Estimated by a model fitted to DFT

compound & symmetry & case & functional & remark & result \\
\hline
cubic ZnSe & - & extra, interstitial Cu atom beside a Ga atom occupying a Zn site & ML-predicted HSE06 & shallow levels aren't counted & transition level above valence band (+2/0) 1.8 eV \\
beta-Ga2O3 & - & Cr_i interstitial beside barium substituting for gallium & surrogate HSE06 & shallow levels aren't counted & energy of the +2/+1 transition above the valence band top 1.8 eV \\
diamond cubic Si & Fd-3m & B_Si-Pd_Si pair & ML-predicted HSE06 & shallow levels aren't counted & E(+1/0) − E_VBM 0.31 eV \\
α-Al2O3 & - & Ge_Al-F_i pair & ML-estimated HSE06 & shallow levels aren't counted & ε(+1/0) above the valence band maximum 1.3 eV \\
monoclinic HfO2 & - & H interstitial with a single Fe interstitial as its nearest neighbour & estimated HSE06 & shallow levels aren't counted & transition level above valence band (0/-1) 4.21 eV \\
InGaZnO4 & P2/m & iron on the indium site paired with substitutional nitrogen on the oxygen sublattice, an ordered alloy & ML-predicted HSE06 & shallow levels aren't counted & thermodynamic +4/+3 level above the valence band 0.88 eV \\
bixbyite In2O3 & Ia-3 & C on O's site next to interstitial Co & estimated HSE06 & shallow levels aren't counted & transition level above valence band (+6/+5) 1.05 eV \\
bulk hexagonal BN & - & first-neighbour pair formed by substitutional P on the B site and the Co_i defect & surrogate HSE06 & shallow levels aren't counted & (+4/+3) level measured from the valence band maximum 0.19 eV \\
rock-salt MgO & - & La on Mg's site next to Ti on Mg's site & ML-predicted HSE06 & shallow levels aren't counted & transition level above valence band (+3/+2) 2.68 eV \\
wurtzite BeO & - & Hf on Be's site next to La on Be's site & ML-predicted HSE06 & shallow levels aren't counted & +1/0 charge-state transition energy above the VBM 7.5 eV \\
HfZrO4 & Pc & C-on-Zr substitution as a nearest neighbour of H at an interstitial site, an ordered alloy & ML-predicted HSE06 & shallow levels aren't counted & +2/+1 level, VBM-referenced 0.72 eV \\
quartz-type GeO2 & - & Ca at a Ge site paired with a Fe_Ge substitution & ML-estimated HSE06 & shallow levels aren't counted & -2/-3 level relative to the VBM 4.92 eV \\
α-quartz SiO2 & P3221 & vacant O site beside Se replacing an O atom & estimated HSE06 & shallow levels aren't counted & 0/-1 thermodynamic level (from VBM) 7.38 eV \\
bixbyite Y2O3 & - & one O atom in an interstitial position as a nearest neighbour of Na on the Y sublattice & estimated HSE06 & shallow levels aren't counted & (0/-1) level measured from the valence band maximum 1.46 eV \\
wurtzite GaN & P63mc & Zr atom occupying a Ga site beside a Ca_Ga substitution & surrogate HSE06 & shallow levels aren't counted & +1/0 ionization level above the VBM 0.15 eV \\
zinc-blende GaAs & - & Mo_Ga-Si_As pair & ML-HSE06 & shallow levels aren't counted & location of ε(0/-1) above the valence band edge 1.14 eV \\
wurtzite AlN & - & C_N substitution next to an extra, interstitial C atom & ML-predicted HSE06 & shallow levels aren't counted & transition level above valence band (+3/+1) 1.25 eV \\
HfSiO4 & I41/amd & C on Hf's site next to P on Si's site & ML-HSE06 & shallow levels aren't counted & ε(-3/-5) referenced to the valence band edge 6.59 eV \\
In0.5Ga0.5As, with In and Ga in alternate (001) planes (the real alloy is mostly random) & - & Cu on Ga's site next to Na on Ga's site & estimated HSE06 & shallow levels aren't counted & energy of the 0/-1 transition above the valence band top 0.14 eV \\
3C-SiC & - & complex of substitutional Li on the Si site and the Bi_Si substitutional defect at nearest-neighbour separation & surrogate HSE06 & shallow levels aren't counted & thermodynamic charge transition level (+1/0) from the valence band 0.14 eV \\
antiferrodistortive SrTiO3 & - & P_Sr-F_i complex & surrogate HSE06 & shallow levels aren't counted & ε(+2/0) − E_V 1.92 eV \\
diamond & - & Ge on C's site next to interstitial N & surrogate HSE06 & shallow levels aren't counted & 0/-1 charge-state transition energy above the VBM 3.16 eV \\
beta-Si3N4 & - & complex of the Si interstitial and the Ti_Si substitutional defect at nearest-neighbour separation & surrogate HSE06 & shallow levels aren't counted & (-1/-2) level measured from the valence band maximum 4.85 eV \\
cubic Sc2O3 & Ia-3 & lithium atom occupying a scandium site beside an arsenic atom occupying a scandium site & ML-predicted HSE06 & shallow levels aren't counted & +2/+1 level relative to the VBM 0.82 eV \\